## monoclinic Mg6Hg4Te3Se5 in Pc
ML-GW (G0W0 from r2SCAN) results
predicted minimum vertical band gap in the presence of SOC: 1.90 eV

## rhombohedral Mg3CaPtO6 in R-3c
ML-HSE06 results
predicted minimum vertical band gap in the presence of SOC: 4.14 eV

## monoclinic HfTiRh2Bi2 in Pm
ML-HSE06 results
predicted minimum vertical band gap in the presence of SOC: 1.10 eV

## triclinic Be2Ga4Te5Se3S2 in P1
ML-HSE06 results
predicted minimum vertical band gap in the presence of SOC: 1.53 eV

## PbBe2(PO4)2 in P21/c
ML-HSE06 results
predicted minimum vertical band gap in the presence of SOC: 5.61 eV

## triclinic K4Li28Ce6ZrSeO29 in P-1
ML-HSE06 results
predicted minimum vertical band gap in the presence of SOC: 3.14 eV

## tetragonal MgSnAs2 in I-42d
ML-GW (G0W0 from r2SCAN) results
predicted minimum vertical band gap in the presence of SOC: 1.38 eV

## rhombohedral Mg2HfThO6 in R3
ML-HSE06 results
predicted minimum vertical band gap in the presence of SOC: 6.39 eV

## BiIn2SbS6 in C2/c
ML-r2SCAN+rVV10 results
predicted minimum vertical band gap in the presence of SOC: 1.32 eV

## monoclinic CsK3Rb2Rh2Br9Cl3 in C2/m
ML-r2SCAN+rVV10 results
predicted minimum vertical band gap in the presence of SOC: 1.49 eV

## BiGeSe4 in P2/c
ML-r2SCAN+rVV10 results
predicted minimum vertical band gap in the presence of SOC: 0.90 eV

## tetragonal CsRb2Au3 in P4/mmm
ML-r2SCAN results
predicted minimum vertical band gap in the presence of SOC: 1.36 eV

## rhombohedral PrZnSbS in R-3m
ML-HSE06 results
remark: 4f levels left out
predicted minimum vertical band gap in the presence of SOC: 0.55 eV

## orthorhombic CuAuAl2Te4 in Pmn2_1
ML-HSE06 results
predicted minimum vertical band gap in the presence of SOC: 1.36 eV

## orthorhombic KI3 (potassium triiodide) in Pnma
ML-HSE06 results
predicted minimum vertical band gap in the presence of SOC: 2.42 eV

## Y4CoSc3W4O24 in P1
ML-HSE06 results
predicted minimum vertical band gap in the presence of SOC: 3.52 eV

## orthorhombic Ra4AlTaO8 in Cmmm
ML-r2SCAN results
predicted minimum vertical band gap in the presence of SOC: 3.56 eV

## monoclinic In2GeSe5 in Pc
ML-r2SCAN+rVV10 results
predicted minimum vertical band gap in the presence of SOC: 1.26 eV

## Ag2ZrCl6 in Fm-3m
ML-r2SCAN+rVV10 results
predicted minimum vertical band gap in the presence of SOC: 2.87 eV

## rhombohedral LiFeSnF10 in R-3m
ML-r2SCAN results
predicted minimum vertical band gap in the presence of SOC: 2.34 eV

## CsAg2TaSe4 in P321
ML-r2SCAN+rVV10 results
predicted minimum vertical band gap in the presence of SOC: 2.19 eV

## monoclinic C2H4F2O6As2S2 in C2/c
ML-HSE06 results
predicted minimum vertical band gap in the presence of SOC: 5.39 eV

## CsK3Tl2Cl6 in C2/m
ML-HSE06 results
predicted minimum vertical band gap in the presence of SOC: 4.75 eV

## CsGeClF2 in P21/m
ML-HSE06 results
predicted minimum vertical band gap in the presence of SOC: 4.76 eV

## ScCoSiAg4HgO8 in P-1
ML-r2SCAN results
predicted minimum vertical band gap in the presence of SOC: 1.03 eV

## rhombohedral Sr4As2IBr in R-3m
ML-HSE06 results
predicted minimum vertical band gap in the presence of SOC: 2.10 eV

## K4Nb4B7AsO24 in P1
ML-HSE06 results
predicted minimum vertical band gap in the presence of SOC: 4.50 eV

## CsNaNbO4 in I-4
ML-HSE06 results
predicted minimum vertical band gap in the presence of SOC: 4.07 eV

## monoclinic Rb6I5Cl in C2/m
ML-r2SCAN+rVV10 results
predicted minimum vertical band gap in the presence of SOC: 4.19 eV

## monoclinic Al2OSe2 in Cc
ML-r2SCAN+rVV10 results
predicted minimum vertical band gap in the presence of SOC: 2.87 eV

## orthorhombic NaMgAsO4 in Cmcm
ML-HSE06 results
predicted minimum vertical band gap in the presence of SOC: 5.32 eV

## Tl3AcV2O8 in P-3m1
ML-HSE06 results
predicted minimum vertical band gap in the presence of SOC: 4.16 eV